Calculated results with some random noise added

- 4H-SiC, complex of Al at a Si site and Sc on the Si site: approximate HSE06 complex binding energy with E_F at mid-gap -0.51 eV
- wurtzite GaN (space group P63mc), nearest-neighbor pair of Li at a Ga site and Li substituting for Ga: approximate HSE06 (remark: Li_Ga–Li_Ga(-4) may not be converged) binding energy (positive if they attract) (Li_Ga(-2) + Li_Ga(-2) → Li_Ga–Li_Ga(-4)) -2.28 eV
- wurtzite ZnO, Al at a Zn site next to a vacant Zn site: approximate HSE06 binding energy (positive if they attract) (between neutral defects) 2.33 eV
- hafnon, HfSiO4, complex of a P atom occupying a Si site and a missing Hf atom: approximate HSE06 (remark: P_Si–v_Hf(-5) may not be converged; P_Si–v_Hf can rearrange into a lower defect; v_Hf(-4) may not be converged) charge-conserving binding energy for P_Si(-1) + v_Hf(-4) → P_Si–v_Hf(-5) -0.22 eV
- ferroelectric orthorhombic HfO2, complex of a N atom occupying an O site and Sc substituting for Hf: approximate HSE06 E_B (neutral) 1.37 eV
- hexagonal La2O3 (space group P-3m1), complex of substitutional F on the O sublattice and N in place of one O atom: approximate HSE06 (remark: a level of F_O(0) may be missing) neutral-state association energy 2.67 eV
- alpha-Ge, complex of the In-on-Ge substitution and the Ga_Ge substitutional defect at nearest-neighbour separation: approximate HSE06 pair binding energy (Ga_Ge(-1) + In_Ge(-1) + 2 h⁺ → Ga_Ge–In_Ge(0)) 0.07 eV
- zircon, ZrSiO4, single O vacancy and the Si monovacancy side by side: approximate HSE06 (remark: v_O–v_Si can rearrange into a lower defect; v_Si can rearrange into a lower defect) equilibrium binding energy at the host's own trapped electron's level -0.74 eV
- zinc-blende InP (space group F-43m), Mg atom occupying an In site next to a P vacancy: approximate HSE06 neutral complex dissociation energy 1.91 eV
- rhombohedral LaAlO3 (space group R-3c), nearest-neighbor pair of an O vacancy and a Hf_Al substitution: approximate HSE06 defect-pair binding energy for Hf_Al(+1) + v_O(0) + e⁻ → Hf_Al–v_O(0) 0.1 eV
- Hf0.5Zr0.5O2 in hafnia's polar orthorhombic form, with Hf and Zr in alternate (001) planes, C at a site normally held by O with C substituting for O as its nearest neighbour: approximate HSE06 (remark: a level of C_O–C_O may be missing) complex binding energy for total charge 0 4.73 eV
- α-quartz SiO2, Cu at an interstitial site directly beside the Mg-on-Si substitution: approximate HSE06 (remark: Mg_Si–Cu_i can rearrange into a lower defect; the host may rearrange around Mg_Si(+1); a lower state of Mg_Si(+1) may be missing) equilibrium binding energy at the valence band's top 0.88 eV
- diamond, Sn in place of one C atom beside a N atom occupying a C site: approximate HSE06 complex binding energy with E_F at the conduction band's bottom 2.21 eV
- 2H-MoS2 (space group P63/mmc), Se-on-S substitution with F substituting for S as its nearest neighbour: approximate HSE06 (remark: F_S–Se_S(0) has its parts in two layers) binding energy (positive if they attract) (Fermi level at mid-gap) -0.05 eV
- β-Ga2O3, complex of the Ga vacancy and F occupying one O site at nearest-neighbour separation: approximate HSE06 (remark: v_Ga can rearrange into a lower defect) binding energy (positive if they attract) (F_O(+1) + v_Ga(-3) → F_O–v_Ga(-2)) 1.81 eV
- silicon, C at an interstitial site as a nearest neighbour of Bi occupying one Si site: approximate HSE06 (remark: the host may rearrange around Bi_Si–C_i(0)) binding energy with pair and constituents neutral 1.14 eV
- rutile GeO2, complex of a N atom occupying an O site and Si at a Ge site: approximate HSE06 fixed-charge binding energy for N_O(0) + Si_Ge(0) → N_O–Si_Ge(0) -0.2 eV
- wurtzite AlN (space group P63mc), Be at an Al site paired with Ca on the Al site: approximate HSE06 (remark: the host may rearrange around Be_Al–Ca_Al(+2)) energy gain upon Be_Al(0) + Ca_Al(+1) + h⁺ → Be_Al–Ca_Al(+2) 0.9 eV
- rutile SnO2, complex of a Ga atom occupying a Sn site and Ta in place of one Sn atom: approximate HSE06 binding energy (positive if they attract) (Ga_Sn(-1) + Ta_Sn(+1) → Ga_Sn–Ta_Sn(0)) 0.77 eV
- monoclinic ZrO2, Cl at an O site beside C on the O site: approximate HSE06 (remark: a level of C_O–Cl_O may be missing) binding energy (positive if they attract) (C_O(-2) + Cl_O(+1) → C_O–Cl_O(-1)) 0.84 eV
- zinc-blende GaP, complex of N substituting for P and one Zn atom in place of a host Ga atom at nearest-neighbour separation: approximate HSE06 binding energy (positive if they attract) (between neutral defects) 0.09 eV
- α-Al2O3 (space group R-3c), first-neighbour pair formed by the Al vacancy and Hf at a site normally held by Al: approximate HSE06 (remark: v_Al can rearrange into a lower defect) stabilization energy of the pair in Hf_Al(+1) + v_Al(0) → Hf_Al–v_Al(+1) 0.82 eV
- rock-salt MgO, Sc-on-Mg substitution immediately neighbouring one B atom in place of a host Mg atom: approximate HSE06 binding energy (positive if they attract) (Fermi level at mid-gap) 0.08 eV
- wurtzite BeO (space group P63mc), vacant Be site beside a Be vacancy: approximate HSE06 (remark: v_Be–v_Be can rearrange into a lower defect) binding energy of the -2 complex 0.02 eV